A machine-learned model estimated all of the following values to approximate the stated functional; they are not calculations or measurements. Some random noise has been added.

For a complex of one Ni atom in place of a host Si atom and a vacancy on the C sublattice at nearest-neighbour separation in SiC (P63mc) (remark: all defects neutral), we find the ML-estimated HSE06 pair binding energy to be 4.5 eV.
Note on the nearest-neighbour configuration of a single Br atom replacing As and the Ti-on-In substitution in In0.5Ga0.5As, with In and Ga in alternate (001) planes (the real alloy is mostly random): neutral-pair binding energy (positive when the pair is more stable than its separate neutral parts) with ML-estimated HSE06 is about 0.64 eV.
ML-estimated HSE06 | Co at an interstitial site and C substituting for Sn in adjacent positions in the SnO2 (P42/mnm) lattice | pair binding strength (energy by which the neutral pair lies below its separate neutral constituents) | 2.80 eV
Here the pair binding strength (energy by which the neutral pair lies below its separate neutral constituents) for the first-neighbour pair formed by an interstitial Cu atom and interstitial vanadium in cubic BN is given by ML-estimated HSE06 as 2.4 eV.
Property: binding energy; system: a pair of adjacent defects in zircon, ZrSiO4 comprising the B_i defect and the Zn-on-Zr substitution (remark: all defects neutral); ML-estimated HSE06 value: 7.5 eV.
With the ML-estimated HSE06 functional, the complex binding energy (sum of the two neutral formation energies minus that of the neutral pair) for the 1NN complex of vanadium at an interstitial site with an interstitial Cl atom in In2O3 (Ia-3) works out to 3.6 eV.
